Learned estimates of DFT results for possibly hypothetical materials (not first-principles results).

gallium phosphide (100) covered by Sc$_3$RuC$_4$ was studied in ML-r²SCAN, where its specific interfacial energy equals -0.34 J m⁻².
Within ML-r²SCAN, a dilute Cr solute in Ag [P63/mmc] is found to have a solution energy relative to the elemental solute of 0.75 eV.
B replacing Si in garnet-type In$_2$Ca$_3$Si$_3$O$_{12}$ was studied in ML-HSE06 (remark: further charges may be stable), where its (0/-) thermodynamic transition level above the valence band edge equals 1.50 eV.
Ni$_7$GeO$_{12}$ [#5] was studied in ML-r2SCAN+U, where its average electron effective mass equals 2.21 m0.
the In$_{0.6875}$Ga$_{0.3125}$As$_{0.6875}$Sb$_{0.3125}$/magnesium telluride interface, (001) orientation, at the in-plane lattice constant of CdSe$_{0.625}$Te$_{0.375}$ was studied in ML-HSE06 + SOC (remark: this method failed a lab check), where its E$_c$(MgTe) - E$_c$(In$_{0.6875}$Ga$_{0.3125}$As$_{0.6875}$Sb$_{0.3125}$) equals 1.72 eV.
amorphous Ca$_{0.82}$Al$_{0.18}$O$_{1.09}$ was studied in ML-r2SCAN+rVV10 (remark: a learned potential made the glass), where its modulus of elasticity in tension equals 76 GPa.
Within ML-r2SCAN+rVV10 with HSE06 band edges, P63/mmc Os(10-10) on P4/nmm Bi2OS2(001) (remark: this method failed a lab check) is found to have a Schottky barrier height for electrons of -0.28 eV.
Ru$_3$CsCu$_6$ [#12] was studied in ML-r²SCAN, where its ΔH$_f$ equals 0.18 eV/atom.
amorphous Ir51Al24Si25 oxide was studied in an ML model of a learned potential, where its mass density ρ$_m$ equals 4.24 g/cm^3.
H at an interstitial site in Sn$_3$O$_4$ [#135] (defect formation energy minimized over growth conditions) was studied in ML-r2SCAN with HSE06 band edges (remark: further charges may be stable), where its formation energy for E$_F$ in the middle of the band gap equals 1.34 eV.
Within ML-r2SCAN, quasi-harmonic to first order, Cu6AlO8Cl [R-3m] is found to have a direction-averaged linear expansion coefficient α$_L$(300 K) computed with the r2SCAN functional of 7.6 10⁻⁶/K.
ZrPaS$_4$ [#136] was studied in ML-optB86b-vdW, where its estimated energy gap equals 0.00 eV.
Within ML-r2SCAN with hybrid band edges, amorphous Ge2Dy2O7 on 4H-SiC (remark: a learned potential made the glass; this method failed a lab check; 4f levels left out) is found to have an electron barrier height of 0.22 eV.
C$_8$H$_5$ClN$_2$O$_2$ [#14] was studied in ML-r2SCAN+rVV10, where its average electron effective mass equals 6.2 m0.
Within ML-r2SCAN with HSE06 band edges, InGaP$_2$ (001) covered by ScAg$_4$ (remark: this method failed a lab check) is found to have a Schottky barrier height for electrons of 0.59 eV.
Within ML-r²SCAN, a neutral N vacancy in NbSc$_2$N$_3$ [#62] (μ_N at the N-rich limit) is found to have a ΔE$_f$ of 3.27 eV.
A (101) slab of V$_2$Cd$_2$RaO$_8$ [#142] was studied in ML-r2SCAN+U, where its surface energy equals 0.72 J m⁻².
Within ML-r2SCAN+rVV10, LiCsSeCl$_6$ [#149] is found to have an average electron effective mass of 3.1 m0.
Within an ML model of the study of a defect (r2SCAN, against HSE06's band edges), a Rb vacancy in V$_3$RbO$_8$ [#11] (remark: further charges may be stable) is found to have a defect formation energy at mid-gap under the most favorable growth conditions of 1.45 eV.
Within ML-r2SCAN+rVV10, amorphous Hf55N26Ti19 oxide (remark: a learned potential made the glass) is found to have a modulus of elasticity in tension of 121 GPa.
La2Rh3PtAl4 [P-4m2] was studied in ML-r²SCAN, where its estimated energy gap equals 0.00 eV.
A single Rh ↔ V site swap in AlVRh$_2$ [#143] (charge: 0) was studied in ML-r²SCAN, where its energy required to interchange two atoms on nearby lattice sites equals 1.14 eV.
A (100) slab of SnS$_2$ [#62] was studied in ML-r²SCAN, where its surface energy equals 0.16 J m⁻².
Within ML-r²SCAN, PbMo$_2$V$_2$BaO$_{13}$ [#1] is found to have a mean linear CTE at 300 K of 12.1 10⁻⁶/K.
InAs0.1875P0.8125/InP on Zn0.75Mg0.25Te(110) was studied in ML-HSE06 + SOC (remark: this method failed a lab check), where its E$_c$(InP) - E$_c$(InAs$_{0.1875}$P$_{0.8125}$) equals 0.05 eV.
Within ML-r2SCAN+rVV10, aluminum (001)/X1 oxyorthosilicate-type lanthanum oxyorthosilicate (−101) (remark: this method failed a lab check) is found to have a reversible work per unit area to separate the interface into two free surfaces of 0.95 J m⁻².
Within ML-r²SCAN, Pt3Zn on Si(001) is found to have a specific interfacial energy of -1.66 J m⁻².
tin monoxide (001) on top of trigonal silicon nitride (10-10) was studied in ML-r2SCAN+rVV10 (remark: this method failed a lab check), where its work per unit area to separate the interface into two free surfaces equals 1.07 J m⁻².
Within ML-r²SCAN, 4H-SiC (0001) covered by rhodium silicide is found to have a specific interfacial energy of 1.74 J m⁻².
Within ML-r²SCAN, a (001) slab of LaSbSe [#62] is found to have an ionisation energy of 5.00 eV.
Within ML-r²SCAN, Ga$_2$PdSrSi [#63] is found to have a ΔH$_f$ of -0.59 eV/atom.
rhodium (001)/orthorhombic perovskite-type calcium zirconate (001) was studied in ML-r2SCAN+rVV10 with HSE06 band edges, where its Schottky barrier height for electrons equals 2.27 eV.